Fr2CsSb2Cl9 (space group P-3m1) / ML-r²SCAN+rVV10 / hole effective mass mp* 0.9 m₀
InZrSbO6 (space group P2, no. 3) / ML-r²SCAN+rVV10 / hole effective mass mp* 4 m₀
MgSbAsO4 (space group P21, no. 4) / ML-r²SCAN+rVV10 / hole effective mass mp* 2.5 m₀
Na2Li2PdO4 (space group C2/m) / ML-DFT-r2SCAN / hole effective mass mp* 2.9 m₀
NaAgMgBr4 (space group Imma, no. 74) / ML-r²SCAN+rVV10 / hole effective mass mp* 2.2 m₀
In3GaSeS3 (space group P21/m) / ML-r²SCAN+rVV10 / hole effective mass mp* 0.8 m₀
Zr3Pt3Sb4 (space group I-43d, no. 220) / ML-DFT-r2SCAN / hole effective mass mp* 1.7 m₀
Ce3MgSb5O13 (space group P2221, no. 17) / ML-DFT-r2SCAN / hole effective mass mp* 37 m₀
RbPb2IO6 (space group P21/c) / ML-r²SCAN+rVV10, averaged at 300 K / average hole effective mass 4 m₀
Rb6Ca3MgFe3H20 (space group P-3m1, no. 164) / ML-DFT-r2SCAN / hole effective mass mp* 42 m₀
Na2Gd2SiPbO7 (space group Pmn21, no. 31) / ML-r²SCAN+rVV10 / hole effective mass mp* 2.4 m₀
Ca2N2S (space group C2/c, no. 15) / ML-DFT-r2SCAN / hole effective mass mp* 2.1 m₀
Rb3Mg2Cd2Ag3N2O12 (space group P3m1, no. 156) / ML-DFT-r2SCAN / hole effective mass mp* 2.7 m₀
LaSiP2 (space group C2/c) / ML-DFT-r2SCAN / hole effective mass mp* 1.1 m₀
Gd2UN4 (space group Pbam, no. 55) / ML-DFT-r2SCAN / hole effective mass mp* 1.6 m₀
RbAlS2 (space group C2/c, no. 15) / ML-r²SCAN+rVV10 / hole effective mass mp* 2.1 m₀
CsNbCl6 (space group C2/c, no. 15) / ML-r²SCAN+rVV10 / hole effective mass mp* 7 m₀
InPaO4 (space group Pnc2, no. 30) / ML-DFT-r2SCAN / hole effective mass mp* 1.8 m₀
RbK2BiBr6 (space group C2/m) / ML-r²SCAN+rVV10 / hole effective mass mp* 7 m₀
Y3ScIn2O9 (space group P-3m1, no. 164) / ML-DFT-r2SCAN / hole effective mass mp* 1.5 m₀
BaSi2TeO8 (space group C2/m, no. 12) / ML-DFT-r2SCAN / hole effective mass mp* 2.6 m₀
TiSi2PbO2F12 (space group P-1, no. 2), carriers: holes / ML-HSE06 with spin-orbit coupling where it matters, averaged at 300 K / HSE06 mean hole effective mass mh* 12 m₀
Lu15InTi8O40 (space group P1, no. 1) / ML-r²SCAN, without spin-orbit coupling, averaged at 300 K, over all directions / average hole effective mass 7 m₀
CsVHP3O10 (space group C2/c, no. 15) / ML-r²SCAN+U / hole effective mass mp* 11 m₀